Surrogate-model predictions

{"formula": "Fm-3m Co(110) on Pm-3m Sc3InN(110)", "xc": "estimated r²SCAN+rVV10", "W_sep [J m⁻²]": 3.25}